Estimates, from a fitted model

For each compound: ML-estimated hardness [GPa]; ML-estimated shear modulus [GPa]; ML-estimated bulk modulus [GPa]; ML-estimated formation enthalpy [eV/atom]
Ti3Si2Ni2Ge2: 8 88 160 -0.71
Co7O3 (#186): 4.8 49.5 170 -0.63
BaMo2Si2C: 8 81 120 -0.36
Pt0.88Rh0.12: 0.8 70 270 0.01
BaLaCuS3: 2.6 28.6 53 -2.0
AgEuSe3Sm (#62): 1.6 24.7 50 -1.7
TbCdAs4: 3.7 30.2 58 -0.55
TaMnFeCoNi: 4.9 84 180 -0.22
TaN2 (tantalum dinitride) (#191): 25 190 340 -0.76
Al3GaC3: 10 103 170 -0.21
Ce3Co4Si6: 9 73 120 -0.76
Ti0.4Zr0.6B2: 23 244 240 -1.1
As0.07P0.93: 4.0 21.0 26 -0.03
Y3Si13Pd4: 8 64 120 -0.56
AlBTi: 9 136 160 -0.73
Se3Al4Ge4: 3.3 23.5 39 -0.57
La8Ni5: 2.2 12.6 40 -0.28
Pt1.969Ir0.012Fe1.03Ni0.962Cu0.027: 2.9 87 220 -0.22
In2Pd: 2.7 29.2 90 -0.48
Na5Co3Cl14: 0.9 8.0 18 -1.5
Li2TeC2: 2.4 18.3 31 -0.23
Ni0.4V0.6: 6.4 76 200 -0.16
ZrScAgS4: 2.9 25.5 76 -1.6
Ta2S0.0344N0.8256: 14 139 290 -0.9
YbCd2S2: 2.2 26.8 60 -1.2
Ti0.1Ge1.9CS (#194): 4.5 21.9 35 0.02
Rb2Bi8S13: 1.1 17.7 33 -0.49
Mo0.9Fe0.1: 6.4 114 260 0.02
Hf0.77Ta0.23B2: 20 239 260 -1.0
Mo4.2W0.8SiB2: 19 156 280 -0.41
Ba4SCl6: 1.0 15.6 32 -2.8
Ag2Bi: 1.1 20.5 73 0.06